Surrogate-model predictions

{"compound": "P63/mmc Ti2AlN(0001) on Fm-3m SrS(100)", "method": "surrogate r2SCAN+rVV10", "remark": "this method failed a lab check: work of separation", "interfacial work of separation [J/m²]": 1.28}
{"compound": "Cu2O(110)/CdCN2(01-12) junction", "method": "surrogate r2SCAN+rVV10", "interfacial work of separation [J/m²]": 1.03}